## Ta4AlIn3Co3Pd9 (No. 123)
ML-r2SCAN meta-GGA results
shear modulus: 58 GPa

## RbBa2Os3O12 (P-42m)
ML-HSE06 hybrid DFT results
predicted band gap: 0.00 eV

## Rh(001) in contact with Li-ended γ-LiAlO2-structured LiAlO2(101)
ML-r²SCAN+rVV10 with HSE06 band edges results
electron barrier: 2.84 eV

## a-Al–Ga–O (23.6 at.% Al, 16.4 at.% Ga and 60 at.% O)
ML-r²SCAN+rVV10 results
remark: a learned potential made the glass
density: 4.04 g/cm³

## KNbO3/YLuO3 on KTaO3(001)
an ML model of a dielectric-dependent hybrid+SOC results
remark: this method failed a lab check
electron barrier from the first layer into the second: 3.77 eV

## Y3SbO7 (P-1)
ML-HSE06 hybrid DFT results
predicted band gap: 4.89 eV

## Cr in Ag at 450 K
ML-r2SCAN meta-GGA results
free energy of segregation to grain boundaries: -0.04 eV

## Hg3Sb2O18 (No. 14)
ML-r²SCAN+rVV10 and HSE06 results
static dielectric constant: 7.7

## Ba3Fe3(TeS6)(PS4)2 (No. 150)
ML-r²SCAN+U results
remark: without LO-TO splitting
highest zone-center phonon frequency: 595 cm⁻¹

## MgGaSnS4 (No. 74)
ML-r²SCAN+rVV10 results
bulk modulus: 72 GPa

## KNa9In2O8 (Pnma)
ML-HSE06 hybrid DFT results
electronic permittivity: 2.83

## LiHf4Al3B8 (P-6m2)
ML-r2SCAN meta-GGA results
bulk modulus: 160 GPa